Surrogate-model predictions

crystal, system, functional, remark, position of the 0/-2 level above the VBM [eV]
monoclinic HfO2, Li interstitial adjacent to interstitial H, surrogate HSE06, shallow levels aren't counted, 5.69